Estimates, from a fitted model

# ML-estimated lattice constant [ångströms]; ML-estimated ΔH_f [eV/atom]
RbMg2Fe2F9 (space group R-3m): 6.37 -3.18
La₉Bi₁₆Br₃ (space group No. 176): 10.44 -1.07
EuHf₂Se (space group No. 194): 4.046 -1.02
Mg₀.₉Mn₀.₁Cl₂O₆ (space group No. 205): 8.42 -0.66
Tb₂TlCu₂ (space group No. 127): 7.41 -0.39
Ca₃.₇₆Nd₀.₂₄Bi₃ (space group No. 220): 10.51 -0.96
Bi₄Te₄PbSe₃ (space group No. 164): 4.258 -0.26
PrPd₃.₅Ga₁.₅ (space group No. 191): 5.398 -0.81
Lu0.6Pr0.4VO4 (space group I41/amd): 7.26 -3.14
Ba0.22Co0.78MnO3 (space group P63/mmc): 6.49 -1.91
AlAs₀.₉₈₄N₀.₀₁₆ (space group No. 216): 5.732 -0.58
LaMgNO (space group P4/nmm): 3.765 -2.28
Al₀.₅₈In₀.₄₂As (space group No. 216): 5.581 -0.46
Ca(ReO₄)₂ (space group No. 164): 6.50 -2.03
LaPdSn (space group P-62m): 7.61 -0.96
NaNi₃B₂ (space group No. 191): 5.287 -0.26